O2NiCu3Ge4 [Cmcm, orthorhombic]
functional: ML-r2SCAN
shear modulus μ: 35.8 GPa

beta-NaFeO2-type LiGaS2, Cr substituting for Li (CrLi), optimal growth conditions for forming the defect
functional: ML-r²SCAN with HSE06 band edges
remark: further charges may be stable
formation energy ΔEf with the Fermi level at the center of the bandgap: 1.15 eV